Machine-learning estimates, not calculations

ML-r2SCAN+rVV10 gives a cubic PbSe (111)/rhombohedral Cs2O (0001) stack a work of separation of 0.35 J/m2.
ML-r2SCAN+rVV10 gives a cubic TiIr3 (110)/orthorhombic Ca3GeO (121) stack (remark: this method failed a lab check: work of separation) a work of separation of 2.63 J/m2.
ML-r2SCAN+rVV10 gives a cubic ZnSe (110)/rhombohedral InSe (0001) stack a work of separation of 0.18 J/m2.
ML-r2SCAN+rVV10 predicts that a hexagonal CuS (0001)/fcc Pt (110) stack has a work of separation of 2.45 J/m2.
ML-r2SCAN+rVV10 predicts that P63/mmc Ru(0001) on Fm-3m Ar(111) (remark: this method failed a lab check: work of separation) has a work of separation of 0.18 J/m2.
ML-r2SCAN+rVV10 predicts that a trigonal MgCl2 (0001)/trigonal ThCu2P2 (10-11) stack has a work of separation of 0.28 J/m2.
ML-r2SCAN+rVV10 gives a tetragonal CrO2 (101)/cubic LaH2 (111) stack a work of separation of 3.35 J/m2.
ML-r2SCAN+rVV10 gives an orthorhombic PtGe (001)/trigonal Ti2O (10-10) stack a work of separation of 3.9 J/m2.
ML-r2SCAN+rVV10 predicts that I4/m Ti5Se4(100) on P213 RuSi(110) (remark: this method failed a lab check: work of separation) has a work of separation of 1.53 J/m2.
ML-r2SCAN+rVV10 gives Fm-3m CaF2(110) on Pnma Ca3AsN(100) a work of separation of 1.25 J/m2.
ML-r2SCAN+rVV10 predicts that a cubic TmAu (110)/L12 CuAu3 (110) stack has a work of separation of 2.99 J/m2.
ML-r2SCAN+rVV10 gives a tetragonal ZrH2 (112)/cubic MgAg (100) stack a work of separation of 2.05 J/m2.
ML-r2SCAN+rVV10 predicts that a half-Heusler NbFeSb (110)/tetragonal ZnSnAs2 (110) stack has a work of separation of 2.41 J/m2.
ML-r2SCAN+rVV10 gives Fm-3m PtSn2(111) on P-3m1 La2O3(0001) (remark: this method failed a lab check: work of separation) a work of separation of 0.59 J/m2.
ML-r2SCAN+rVV10 predicts that a tetragonal AgGaS2 (101)/tetragonal BaTiO3 (110) stack has a work of separation of 0.9 J/m2.
ML-r2SCAN+rVV10 gives Pm-3m ErMg(100) on Fd-3m YPt2(100) a work of separation of 3.68 J/m2.
ML-r2SCAN+rVV10 predicts that P6/mmm SrAg5(0001) on P-6m2 GaSe(0001) (remark: this method failed a lab check: work of separation) has a work of separation of 0.57 J/m2.
ML-r2SCAN+rVV10 gives a cubic YH2 (111)/orthorhombic BaCO3 (001) stack (remark: this method failed a lab check: work of separation) a work of separation of 0.41 J/m2.
ML-r2SCAN+rVV10 predicts that a CsCl-type HoHg (110)/B2 ErMg (111) stack has a work of separation of 2.17 J/m2.
ML-r2SCAN+rVV10 predicts that a cubic PtSn2 (111)/anti-ThCr2Si2-type Gd2BiO2 (101) stack has a work of separation of 0.82 J/m2.
ML-r2SCAN+rVV10 predicts that a hexagonal Ti5Si3 (10-10)/SiC (110) (F-43m) stack (remark: this method failed a lab check: work of separation) has a work of separation of 4.37 J/m2.
ML-r2SCAN+rVV10 gives a perovskite CaSnO3 (010)/tetragonal CaHI (001) stack a work of separation of 0.36 J/m2.
ML-r2SCAN+rVV10 gives a C40 NbGe2 (10-10)/hexagonal NbAu2 (10-11) stack a work of separation of 2.94 J/m2.
ML-r2SCAN+rVV10 gives a bcc Cs (100)/orthorhombic AlO2H (100) stack (remark: this method failed a lab check: work of separation) a work of separation of 0.39 J/m2.